Formula & Space group & Case & Method & Result \\
\hline
SrIr$_5$ & Pnma & (101) facet & ML-BEEF-vdW, on RPBE's structures & N adsorption energy (BEEF-vdW) -0.73 eV \\
Ti$_2$Nb$_3$PbC$_3$ & R$\bar{3}$m & (01$\bar{1}$5) facet & ML-RPBE & DFT (RPBE) adsorption energy for H* -0.86 eV \\
InTa$_5$N$_5$ & C2/m & (010) facet & ML-RPBE & DFT (RPBE) adsorption energy for O* -1.07 eV \\
Nb2PtSe6 & P-3m1 & (10-12) surface & an ML model of the study of adsorption in HSE06 (starting from r2SCAN's structures) & adsorption energy E$_{ads}$ of N at the HSE06 level 1.25 eV \\
V$_3$Sm & Pm$\bar{3}$n & (100) facet & ML-RPBE & E$_{ads}$ of OH (RPBE) -2.08 eV \\
Nb$_4$CoGa & Pm & (001) facet & an ML model of the study of adsorption in HSE06 (starting from r2SCAN's structures) & adsorption energy E$_{ads}$ of N at the HSE06 level -2.54 eV \\
ZrAlAg$_6$ & P4/mmm & (115) facet & ML-r2SCAN & E$_{ads}$ of CO (r2SCAN) -1.70 eV \\
NiTe$_2$ (nickel ditelluride) & P$\bar{3}$m1 & (0001) facet & ML-r2SCAN & E$_{ads}$ of CO (r2SCAN) -0.19 eV \\
HfSnBi & P4/nmm & (102) facet & an ML model of the study of adsorption in HSE06 (starting from r2SCAN's structures) & E$_{ads}$ of CO (HSE06) -1.72 eV \\
GdSc$_3$O$_6$ & P1 & (13$\bar{1}$) facet & ML-RPBE & E$_{ads}$ of CO (RPBE) -0.42 eV \\
V2W2P3 & C2/m & (001) surface & ML-RPBE & E$_{ads}$ of CO (RPBE) -1.63 eV \\
Y2HfRh2 & P4/mbm & (100) surface & ML-r2SCAN & r²SCAN ΔE$_{ads}$(C) 1.55 eV \\
Zr$_3$Co$_2$In$_3$ & P$\bar{6}$2m & (10$\bar{1}$0) facet & an ML model of the study of adsorption in HSE06+D4 (starting from r2SCAN's structures) & adsorption energy E$_{ads}$ of NH$_3$ calculated using HSE06 with the D4 dispersion correction -1.27 eV \\
MnW$_4$Ga$_3$ & Im$\bar{3}$m & (110) facet & ML-r2SCAN & r²SCAN ΔE$_{ads}$(F) -1.27 eV \\
Ti6InBi & Pm-3 & (211) surface & an ML model of the study of adsorption in HSE06+D4 (starting from r2SCAN's structures) & HSE06-D4 E$_{ad}$ of O -3.70 eV \\
Ca$_4$MgSe$_3$S$_2$ & R$\bar{3}$m & (10$\bar{1}$4) facet & an ML model of the study of adsorption in HSE06 (starting from r2SCAN+rVV10's structures) & adsorption energy E$_{ads}$ of H at the HSE06 level 1.76 eV \\
NbV$_6$Ru$_5$ & Cmmm & (021) facet & ML-RPBE & DFT (RPBE) adsorption energy for H* -0.74 eV \\
NaGaSn & P4/nmm & (001) facet & ML-r2SCAN & r²SCAN ΔE$_{ads}$(F) -1.21 eV \\
Re$_7$Ir & P6$_3$/mmc & (10$\bar{1}$4) facet & an ML model of the study of adsorption in HSE06+D4 (starting from r2SCAN+rVV10's structures) & HSE06-D4 E$_{ad}$ of C 0.91 eV \\
HfSi (hafnium monosilicide) & Pnma & (210) facet & ML-RPBE & DFT (RPBE) adsorption energy for Cl* -1.48 eV \\
CoSb (cobalt monoantimonide) & P$\bar{6}$2m & (0001) facet & an ML model of the study of adsorption in HSE06+D4 (starting from r2SCAN's structures) & HSE06-D4 E$_{ad}$ of S -1.70 eV \\
Ir$_2$VNi$_{12}$In & P$\bar{6}$m2 & (10$\bar{1}$0) facet & ML-RPBE & DFT (RPBE) adsorption energy for C* 1.84 eV \\
Sc$_4$NiTe & Pnma & (100) facet & ML-RPBE & DFT (RPBE) adsorption energy for H* -1.00 eV \\
BiCu$_2$O$_2$(AsO$_4$) & Cmcm & (170) facet & an ML model of the study of adsorption in HSE06 (starting from r2SCAN's structures) & E$_{ads}$ of OH (HSE06) 1.56 eV \\
Ir$_8$AuMg & P4/m & (121) facet & ML-RPBE & E$_{ads}$ of OH (RPBE) 0.21 eV \\
In$_{31}$La$_{29}$O & P1 & (100) facet & an ML model of the study of adsorption in HSE06+D4 (starting from r2SCAN's structures) & HSE06-D4 E$_{ad}$ of H -0.85 eV \\
CrAl & Pm-3m & (110) surface & ML-r2SCAN & r²SCAN ΔE$_{ads}$(S) -2.12 eV \\
Li$_2$Nb$_3$O$_3$ & Pmma & (011) facet & an ML model of the study of adsorption in HSE06+D4 (starting from r2SCAN+rVV10's structures) & HSE06-D4 E$_{ad}$ of O -2.47 eV \\
Hf$_7$Ti$_{15}$Nb$_2$Mo$_6$ & C2/m & (001) facet & an ML model of the study of adsorption in HSE06+D4 (starting from r2SCAN's structures) & HSE06-D4 E$_{ad}$ of O -3.34 eV \\
HfCuSiIn & P4/nmm & (001) facet & ML-RPBE & DFT (RPBE) adsorption energy for H* 0.15 eV \\
HfTiCu & P4/nmm & (110) surface & an ML model of the study of adsorption in HSE06 (starting from r2SCAN's structures) & E$_{ads}$ of HCOO (HSE06) -3.78 eV \\
MoInB & Cmcm & (110) surface & ML-RPBE & DFT (RPBE) adsorption energy for H* -0.28 eV \\